Surrogate-model predictions

With ML-predicted r2SCAN+rVV10, we obtain for Pm-3m VTc(110) on P63mc AlN(10-10) (remark: this method failed a lab check: work of separation) a work of interfacial separation of 2.8 J/m^2.